Within ML-DFT-r2SCAN, CaIn2V2 (I4/mmm) is found to have a ρ × λ (best axis) of 19 ×10⁻¹⁶ Ω m².
Within ML-r²SCAN+rVV10 shifted to the HSE06 gap, MgAl2Br8 (C2/c) is found to have an estimated excess of the optical onset over the energy gap of 0.14 eV.
Y2MoTiO8 (Pnn2) was studied in ML-DFT-r2SCAN, where its refractive index equals 2.1.
a face-centered cubic Pt (100)/α-SrTa2O6 (100) Schottky contact was studied in ML-r²SCAN+rVV10 with HSE06 band edges (remark: this method failed a lab check), where its E_F − E_v at the interface equals 3.8 eV.
Within ML-DFT-r2SCAN, BaYAs2 (Pnma) is found to have an average imaginary part of the interband relative permittivity (800–2500 nm) of 6.
La3Ni7Ga2 (C2/c) was studied in ML-DFT-r2SCAN, where its K equals 106 GPa.
the interface of InxAl1−xAs (x = 0.1875) with InxGa1−xAs (x = 0.4375), pseudomorphic on InP(001) was studied in ML-HSE06 + SOC, where its estimated band gap of In0.4375Ga0.5625As equals 0.63 eV.
HfZr4Ti2GeC5 (I4/m) was studied in ML-DFT-r2SCAN, where its L* value equals 73.
Within ML-DFT-r2SCAN, ZnGeB (I212121) is found to have an elastic stiffness C11 of 203 GPa.
Ru5AuGa4 (P4/mmm) was studied in ML-DFT-r2SCAN, where its formation enthalpy with spin-orbit coupling equals -0.2 eV/atom.
Ba6Sb3IBr2 (P2_1/m) was studied in ML-r²SCAN+rVV10, where its average volume per atom equals 44 Å³ per atom.
Within ML-DFT-r2SCAN, Zr5Mn4In (P4/mmm) is found to have a min. plasma freq. of 1.3 eV.